Approximate values from a learned model for known or invented materials.

monoclinic Tl2La2SiS6 [C2/m] | ML-r2SCAN+rVV10 shifted to the HSE06 gap | Δn(589 nm) 0.086